# Approximate values from a learned model for real and hypothetical materials

Crystal; Space group; Case; Functional; Result
rhombohedral hafnium scandium nitride (Hf₃Sc₃N₂); No. 167; (112̄3) face; an ML model of the study of adsorption in HSE06+D4 (starting from r2SCAN's structures); adsorption energy of hydrogen from HSE06 with the D4 dispersion correction -1.59 eV
orthorhombic thulium zirconium oxide (Tm₂ZrO₅); No. 62; (210) face; ML-DFT (r2SCAN); E_ads of OH (r2SCAN) 1.04 eV
trigonal Co₂Zn intermetallic; No. 164; (0001) face; an ML model of the study of adsorption in HSE06 (starting from r2SCAN's structures); HSE06 ΔE_ads(H) -0.33 eV
tetragonal IrPd intermetallic; No. 123; (101) face; an ML model of the study of adsorption in HSE06+D4 (starting from r2SCAN's structures); E_ads of OH (HSE06+D4) 0.11 eV
hexagonal Sc₃Pd₂Au₃ intermetallic; No. 189; (112̄1) face; an ML model of the study of adsorption in HSE06 (starting from r2SCAN's structures); HSE06 ΔE_ads(H) -0.58 eV
monoclinic SnAu₂HgTeS₃; No. 8; (010) face; ML-BEEF-vdW, on RPBE's structures; adsorption energy ΔE_ads of OH calculated with the BEEF-vdW functional 0.56 eV
tetragonal potassium lithium oxide (KLiO); No. 129; (001) face; ML-RPBE; oxygen adsorption energy calculated with the RPBE functional 1.99 eV
hexagonal thulium nickel boride (Tm₃Ni₁₃B₂); No. 191; (0001) face; ML-RPBE; E_ads of CO (RPBE) -1.76 eV
orthorhombic Ba₆Au₂Ga intermetallic; No. 69; (001) face; ML-RPBE; E_ads of OH (RPBE) -1.87 eV
monoclinic hafnium titanium vanadium nitride (Hf₇Ti₂VN₁₀); No. 3; (111̄) face; ML-DFT (r2SCAN); N adsorption energy (r2SCAN) -0.68 eV
triclinic SiTi₃O₈; No. 2; (001) face; an ML model of the study of adsorption in HSE06+D4 (starting from r2SCAN's structures); E_ads of H₂O (HSE06+D4) -0.99 eV
trigonal cesium lithium iridium hydride (Cs₂LiIrH₆); No. 164; (0001) face; ML-RPBE; hydrogen adsorption energy calculated with the RPBE functional 0.82 eV
tetragonal Ga₂Zn₃ intermetallic; No. 83; (121) face; ML-RPBE; hydrogen adsorption energy calculated with the RPBE functional 0.46 eV
monoclinic magnesium thulium sulfide (MgTm₂S₄); No. 10; (111) face; an ML model of the study of adsorption in HSE06+D4 (starting from r2SCAN's structures); adsorption energy of sulfur from HSE06 with the D4 dispersion correction 0.08 eV
tetragonal strontium magnesium tungstate; No. 87; (100) face; ML-DFT (r2SCAN); H adsorption energy (r2SCAN) -0.05 eV
orthorhombic CeCu₅Sn intermetallic; No. 62; (110) face; ML-RPBE; hydrogen adsorption energy calculated with the RPBE functional -0.49 eV